Ti3Ca gate on a-ZrO2 by ML-r2SCAN (remark: a learned potential made the glass) -> work per unit area to separate the interface without relaxation 3.72 J m-2
amorphous In45Ga43Zn12 oxide by ML-r2SCAN+rVV10 (remark: a learned potential made the glass) -> dens. 6.09 g/cm3
Sr2Zn3Ge (space group Cm) by ML-r2SCAN -> Drude plasma frequency 3.00 eV
SnO2(100) on Bi2O2Se(103), coincidence cell 2 by ML-r2SCAN+rVV10 (remark: this method failed a lab check) -> interfacial work of separation 0.91 J m-2
amorphous TeO2–BaO (79 mol% TeO2, 21 mol% BaO) by ML-r2SCAN (remark: a learned potential made the glass) -> dielectric constant κ (static) 19.0
ZnNi(O2)F5 (space group Imma) by ML-r2SCAN+U -> electron effective mass 8.6 m0
SrCa2Se3 (space group P-3m1), La incorporated on the Ca sublattice (LaCa), under the most favorable growth conditions for the defect by ML-r2SCAN+rVV10 with HSE06 band edges (remark: further charges may be stable) -> defect formation energy E^f for a mid-gap Fermi level -0.76 eV
CrB2 on ZnTe(001) by ML-r2SCAN -> interfacial energy 1.86 J m-2
PtN2S2 (space group C2/m) by ML-r2SCAN+rVV10 -> compression modulus 26.8 GPa
KNa11Sb2S3O20 (space group P-1) by ML-r2SCAN (remark: without LO-TO splitting) -> top zone-centre optical mode 1101 cm⁻¹
LaEuTi2O7 (space group C2/m), (010) surface by ML-r2SCAN -> ionization potential 5.67 eV
KNaCaNbAs3 (space group Pnma), (121) surface, from the bulk band edges by ML-r2SCAN+rVV10 -> ionization potential 3.83 eV
BeF2(10-11)/cubic ZrO2(110) junction by ML-r2SCAN+rVV10 with HSE06 band edges -> barrier height for holes going from BeF2 to ZrO2 -3.76 eV
MgMn2Co5 (space group R-3m) by ML-r2SCAN -> estimated VBM–CBM gap 0.00 eV
In0.5Ga0.5As/AlSb on GaAs0.5Sb0.5(110) by ML-HSE06 with spin–orbit coupling (remark: this method failed a lab check) -> barrier height for electrons going from In0.5Ga0.5As to AlSb 0.71 eV
TbZr6TeS9 (space group R3m) by ML-r2SCAN+rVV10 -> compression modulus 64 GPa
Ca3InGa2 (space group P4/mmm) by ML-r2SCAN -> shear modulus μ 26.4 GPa
1L antimonene contacted by Au(110) by ML-r2SCAN+rVV10 -> energy per unit area to separate the interface into unrelaxed slabs 1.13 J m-2
1L MoSe2 contacted by CoSi2(110) by ML-r2SCAN+rVV10 with HSE06 band edges (remark: this method failed a lab check) -> φBn 0.68 eV
amorphous Ag70In24Si6 (at.%) by ML-r2SCAN+rVV10 (remark: a learned potential made the glass) -> per-atom formation energy 0.01 eV atom⁻¹
Pt2NiGa (space group Pmmn) by ML-r2SCAN -> estimated VBM–CBM gap 0.00 eV
CaF2(110) on Pr2O2S(0001), coincidence cell 2 by ML-r2SCAN+rVV10 (remark: this method failed a lab check) -> interfacial work of separation 0.94 J m-2
trigonal Si3N4(10-10)/Ag2ZnSiS4(010) junction by ML-r2SCAN+rVV10 with HSE06 band edges -> barrier height for holes going from Si3N4 to Ag2ZnSiS4 -0.74 eV
SrPd5Ag7 (space group Imm2) by ML-r2SCAN -> estimated VBM–CBM gap 0.00 eV
Sr4BiAsI2 (space group P2/m) by ML-r2SCAN+rVV10 -> electron effective mass 0.39 m0
1L h-BN contacted by Ru(0001) by ML-r2SCAN+rVV10 with HSE06 band edges (remark: this method failed a lab check) -> φBn 2.88 eV
amorphous Sc2O3–La2O3–SiO2 (61.8 mol% Sc2O3, 20 mol% La2O3, 18.2 mol% SiO2) by ML-r2SCAN+rVV10 (remark: a learned potential made the glass) -> elastic modulus 113 GPa
WFeBi2(01-12) surface (space group P-3m1) by ML-RPBE -> DFT-RPBE CO adsorption energy -1.05 eV
ScRhCuAu(103) surface (space group Pmmm) by ML-PBEsol -> specific surface energy 1.84 J m-2
Ca2Mg(100) surface (space group Pnma) by ML-r2SCAN+rVV10 -> work function φ 2.84 eV
Sr3Rh7P2 (space group R-3m) by ML-r2SCAN -> shear modulus μ 51 GPa
Ru2Zn (space group C2/m) by ML-r2SCAN -> shear modulus μ 107 GPa